Formula  Method  Interface energy per unit area [J/m²]
Y2In/InGaAs2 (001) metal-semiconductor junction  ML-DFT-r2SCAN  -1.8
NbIr3/α-Ga2O3 (0001) metal-semiconductor junction  ML-DFT-r2SCAN  2.0
Ni3B/Ge (111) metal-semiconductor junction  ML-DFT-r2SCAN  0.6
Sn/α-Ga2O3 (0001) metal-semiconductor junction  ML-DFT-r2SCAN  0.9
V2Ga5/InAlAs2 (001) metal-semiconductor junction  ML-DFT-r2SCAN  1.0
CuSe2 on CdS(10-10)  ML-DFT-r2SCAN  0.4
LaGe on CdSe(000-1)  ML-DFT-r2SCAN  -1.5
PtGe2/SiGe (110) metal-semiconductor junction  ML-DFT-r2SCAN  0.7
AuPb3/ZnTe (110) metal-semiconductor junction  ML-DFT-r2SCAN  0.4
TaSi2/Cd2SeTe (110) metal-semiconductor junction  ML-DFT-r2SCAN  1.6
La4Rh3/ZnO (0001) metal-semiconductor junction  ML-DFT-r2SCAN  -3.7
HfPt3/InP (110) metal-semiconductor junction  ML-DFT-r2SCAN  1.0
Ti2N on c-BN(001)  ML-DFT-r2SCAN  2.6
Nb6C5 on Si(111), with segregated Ge  ML-DFT-r2SCAN  1.1
WIr3 on InAlP2(110)  ML-DFT-r2SCAN  1.1
Ta3Au/Si (100) metal-semiconductor junction  ML-DFT-r2SCAN  0.7
CoSi on AlGaN2(10-10)  ML-DFT-r2SCAN  2.2
Pd/ZnO (000-1) metal-semiconductor junction  ML-DFT-r2SCAN  1.4
Pt5Ga3/CdZnTe2 (110) metal-semiconductor junction  ML-DFT-r2SCAN  0.7
VZn3 on GaAs(110)  ML-DFT-r2SCAN  1.0
LaNi3 on AlN(0001)  ML-DFT-r2SCAN  1.4
Ni2Si/AlGaN2 (0001) metal-semiconductor junction  ML-DFT-r2SCAN  2.0
YGa2/InAlP2 (001) metal-semiconductor junction  ML-DFT-r2SCAN  -0.2
Tl/β-Ga2O3 (-201) metal-semiconductor junction  ML-DFT-r2SCAN  1.0